tin zirconium oxide SnZrO4 (space group Cmmm), neutral Zr vacancy (V_Zr), Zr-rich chemical potentials
functional: ML-r2SCAN
unrelaxed E_form: 18.6 eV

La-V-Ga compound LaV4Ga8 (space group P-42m)
functional: ML-r2SCAN
light transmittance τv of a 10 nm layer: 18.4 %

scandium hafnium nitride ScHf4N6 (space group C2/m)
functional: ML-r2SCAN
bandwidth of hyperbolic dispersion: 0.080 eV

Sr-Pd-Nb compound Sr8Pd3Nb2 (space group Cm)
functional: ML-r2SCAN
cohesive energy per atom: 3.19 eV atom⁻¹

TaNbZn3Ga3 (space group P-3)
functional: ML-r2SCAN
shear-wave speed cs: 2.87 km s⁻¹

film of Co (0001) on C40-structured NbSi2 (11−21)
functional: ML-r2SCAN+rVV10
remark: this method failed a lab check
interfacial work of adhesion (bounded above by 2γ of the metal): 3.98 J/m²

CaPt2O2(SeO4) (space group Pnma)
functional: ML-r2SCAN
magnetic moment: 0.000 Bohr magnetons per atom

CH3N2SRb (space group P43)
functional: ML-r2SCAN+rVV10
elastic tensor component C44: 9.1 GPa

Li5TcO6 (space group C2/m)
functional: ML-r2SCAN shifted to the HSE06 gap
predicted onset energy in excess of the band gap Eg: 0.214 eV

Sc-Ir-Zn compound Sc6IrZn5 (space group Cmmm)
functional: ML-r2SCAN
imaginary part of the interband dielectric function at 1 eV: 17.9

InSe (0001) [P6_3/mmc]/tetragonal CuInS2 (110) interface
functional: ML-r2SCAN+rVV10
interface dipole Δ: -0.19 eV

FeSi4P4 (space group P1), Fe vacancy (V_Fe)
functional: ML-r2SCAN with HSE06 band edges
remark: further charges may be stable
Ec − ε(0/-): 0.59 eV